Machine-learning estimates, not calculations

β-Si3N4 (space group P6_3/m), phosphorus–antimony defect pair (P_N–Sb_Si) by estimated hybrid DFT (HSE06) -> binding energy E_b for P_N^{0} + Sb_Si^{+1} ⇌ (P_N-Sb_Si)^{+1} (positive if bound) 0.44 eV
hexagonal GaN, sulfur–vacancy defect pair (S_N–Va_Ga) by ML-predicted hybrid DFT (HSE06) -> binding energy E_b for neutral pair from neutral constituents (positive if bound) 4.02 eV